| crystal | space group | theory | imaginary part of the interband dielectric function at 5 eV |
|---|---|---|---|
| Zr-Sn-Ir-Pd compound ZrSn2IrPd | #58 | ML-r2SCAN | 10.3 |
| Hf8Ta5 | R-3m | ML-r2SCAN | 9.6 |
| PrRhGe3 (praseodymium rhodium germanide) | #107 | ML-r2SCAN | 9.9 |
| ordered CaPt2In0.5Ga1.5 | #115 | ML-r2SCAN | 5.88 |